Estimates, from a fitted model

Columns: ML-estimated band gap energy [eV]; ML-estimated thermal conductivity [W/(m K)]
Gd$_{0.9}$Eu$_{0.1}$O$_3$V | 1.48 4.75
Fe$_{0.102}$Cd$_{0.068}$ZrSe$_2$ (P$\bar{3}$m1) | 0.76 2.46
BiCo$_{0.98}$Mn$_{0.02}$O$_3$ | 1.75 3.08
TiAgSe$_2$ | 0.44 0.72
InMoPb$_2$O$_6$ | 2.54 1.64
AsHCO | 3.15 3.38
Ge$_{0.15}$Pb$_{0.9}$Se$_{0.85}$S$_{0.1}$ | 0.41 0.56
Gd$_{0.6}$Y$_{0.4}$H$_3$ | 2.49 4.00
Mg$_{0.6}$Zn$_{0.4}$O | 5.32 6.8
SbBr$_5$ | 2.19 0.79
HNbWO$_6$ | 3.26 2.54
NaInPbS$_4$ | 1.99 0.96
NdYBa$_3$S$_6$ | 2.71 0.89
Sr$_6$Nd$_4$TaNb$_3$O$_{22}$ | 3.93 1.38
CsAl$_3$S$_5$ | 4.42 1.44
CsSn$_{0.7}$Ge$_{0.3}$Br$_3$ | 1.90 0.418
SnSe0.8004O0.0696S0.1I0.03 | 0.93 0.72
RbEr$_{1.7}$La$_{0.3}$AsS$_7$ | 2.44 0.82
Hg4GeS6 | 1.84 0.64
PbBi$_{0.75}$La$_{0.25}$O$_2$I (Cmcm) | 2.33 0.66
TlNb$_2$PTe$_{10}$ | 0.52 0.64
Cu3AgS2 | 1.40 0.54
Zr$_{0.85}$GeTi$_{0.15}$Te$_4$ | 0.45 0.96
LiErEuS3 (Pnma) | 2.02 1.77